Estimates only: a machine-learned model predicted what each named method would give, and no value below is a calculation or measurement. Some random noise has been added.

In the case of Co on the Si sublattice adjacent to F substituting for Si in SiGe, ordered as zinc blende (the real alloy is random) (remark: all defects neutral), the defect-pair binding energy from ML-estimated HSE06 is 1.4 eV.
Applied to the nearest-neighbour pair of N occupying one Si site and Zr at an interstitial site in SiGe (F-43m), ML-estimated HSE06 gives the binding energy (energy released when two neutral defects form a neutral pair) as 2.4 eV.
In the case of Ta occupying one Si site and Zr on a host lattice site side by side in Si, the pair stabilization energy (energy saved by combining two neutral defects into a neutral complex) from ML-estimated HSE06 is 2.53 eV.
In the case of silicon containing one F atom in an interstitial position attached to a vacancy decorated with three N on adjacent substitutional sites, the interstitial trapping energy (energy before capture minus energy after, neutral charge states throughout) from ML-estimated HSE06 is 3.2 eV.
Method: ML-estimated HSE06; property: neutral binding energy (referenced to the two isolated neutral defects, positive if pairing is favoured); structure: an extra Pd atom between lattice sites immediately neighbouring the Nb interstitial in SiGe; value: 1.2 eV.
At the ML-estimated HSE06 level, the pair stabilization energy (energy saved by combining two neutral defects into a neutral complex) for Ta at a site normally held by Si and the Zn_i defect in adjacent positions in the silicon lattice is 1.5 eV.
Modelling the complex formed when a single Zr interstitial joins a vacant site bordered by three Sn in substitutional positions in silicon with ML-estimated HSE06, one finds that the interstitial detachment energy (cost of moving the added interstitial far from the cluster, all species neutral) is about 1.8 eV.
Turning to substitutional Ru on the Si site immediately neighbouring substitutional Y in silicon, the ML-estimated HSE06 binding energy (neutral pair relative to its separate neutral parts, positive if bound) amounts to about 1.74 eV.
Property: defect-pair binding energy (all species neutral, positive for attraction); system: a complex of an extra Zr atom between lattice sites and an extra Pd atom between lattice sites at nearest-neighbour separation in Ge (Fd-3m); ML-estimated HSE06 value: 1.1 eV.
Applied to one Mn atom in an interstitial position and C on the Si sublattice in adjacent positions in the Si lattice (remark: all defects neutral), ML-estimated HSE06 gives the defect-pair binding energy as 0.91 eV.
The pairing energy (isolated neutral defects minus neutral pair, positive if bound) that ML-estimated HSE06 assigns to the 1NN complex of the Pt_Si substitutional defect with one Cu atom in place of a host Ge atom in SiGe, ordered as zinc blende (the real alloy is random) is about 0.6 eV.
Within the ML-estimated HSE06 approximation, the pair dissociation energy (energy needed to split the neutral pair into isolated neutral defects) for a vacancy left by a missing Ge atom with Na at a site normally held by Si as its nearest neighbour in SiGe takes the value about 2.30 eV.
For reference, the ML-estimated HSE06 association energy (energy released on pairing, with all species neutral) for a single Zn atom replacing Ge paired with one Mn atom in place of a host Ge atom at nearest-neighbour distance in germanium is -0.2 eV.
For a system consisting of a substitutional Ba atom directly beside an interstitial Li atom in silicon, the ML-estimated HSE06 association energy (energy released on pairing, with all species neutral) is about 2.1 eV.
For a complex of one vacancy and three Ge and one B on adjoining lattice sites in Si (Fd-3m), the ML-estimated HSE06 total complex binding energy (summed formation energies of the neutral constituents minus that of the neutral cluster) is about 2.1 eV.
The pair binding energy (energy of the isolated neutral defects minus that of the neutral pair) that ML-estimated HSE06 assigns to Sn at a site normally held by Si and Nb at an interstitial site on neighbouring sites in SiGe, ordered as zinc blende (the real alloy is random) is about 0.2 eV.
We report the ML-estimated HSE06 interstitial-to-cluster binding energy for the Ru interstitial bound to a monovacancy with four Al substituted in its first shell in germanium (remark: all defects neutral) as 2.66 eV.
